All results below come from a machine-learned surrogate that estimates what the named method would give; none is a calculation or measurement. Some random noise has been added.

The short answer is that the ML-predicted HSE06 Eb (neutral pair from neutral constituents, positive if bound) for a complex of a N dopant on an O site and a B dopant on a Ce site (N_O–B_Ce) in ceria (ceric oxide) (Fm-3m) is 0.08 eV.
Note that the ML-predicted HSE06 binding energy of the complex (neutral pair from neutral constituents, energy cost of separating the pair) for the complex formed by a Cl interstitial defect and Ca on the Al site in wurtzite aluminum nitride is 1.8 eV.
The E_bind for neutral defects (positive = bound) for the Li–Sn complex (Li(i)–Sn(Si)) in alpha-quartz SiO2, according to ML-predicted HSE06, is 1.3 eV.
Based on ML-predicted HSE06, the pairing energy (neutral pair from neutral constituents, isolated defects minus complex) for interstitial C next to interstitial Ru in ZnTe (F-43m) is estimated at 4.2 eV.
The ML-predicted HSE06 functional places the binding energy Eb for neutral defects (energy cost of separating the pair) for P on B's site next to Ru on B's site in cubic BAs (F-43m) at 1.2 eV.
If ML-predicted HSE06 is used for the (Si_B + Cl_As) complex in zinc-blende BAs, the resulting binding energy Eb for neutral pair from neutral constituents (positive = bound) is 0.76 eV.
Density functional theory with ML-predicted HSE06 puts the E_bind (neutral defects, positive if bound) for H on As's site next to interstitial Cu in zinc-blende GaAs (F-43m) at 1.9 eV.
We consider a P-on-Ti substitution adjacent to S at an interstitial site in tetragonal SrTiO<sub>3</sub> (I4/mcm), for which the ML-predicted HSE06 pair binding energy (isolated defects minus complex) for neutral pair from neutral constituents is about 3.6 eV.
We report the ML-predicted HSE06 binding energy (energy released on pairing) for neutral pair from neutral constituents for Cd_Si–Hf_i in 4H-silicon carbide (P63mc, #186) as 4.2 eV.
As for the vacancy-gold pair (Va_Sb–Au_i) in zinc-blende GaSb (F-43m), the E_bind (neutral pair from neutral constituents, energy released on pairing) with ML-predicted HSE06 comes out at 3.0 eV.
ML-predicted HSE06 predicts the complex binding energy (neutral pair from neutral constituents, positive means attraction) for Co_Al-N_O in alpha-Al2O3 to be 0.5 eV.
As for the Cu_i-Cd_Zn associate in zinc-blende ZnS, the binding energy for neutral defects (energy released on pairing) with ML-predicted HSE06 comes out at 0.94 eV.
The table lists the ML-predicted HSE06 binding energy (drop in energy from two distant neutral defects to one neutral pair) for a single Br atom replacing Se paired with the Mo adatom at nearest-neighbour distance in 1L-WSe2 as 2.9 eV.
